Estimates from a network trained on simulations (not calculations).

At the ML model of a learned potential level, glassy As40Sb10Se50 shows a density of 4.49 g/cm³.
According to an ML model of a learned potential, glassy Si0.48Y0.45La0.07O1.202N0.359 has a density of 4.23 g/cm³.
According to an ML model of a learned potential, glassy Ti0.56Si0.44O1.357N0.429 has a density of 3.45 g/cm³.
According to an ML model of a learned potential, glassy Ge0.95Mg0.05O1.058N0.595 has a density of 3.85 g/cm³.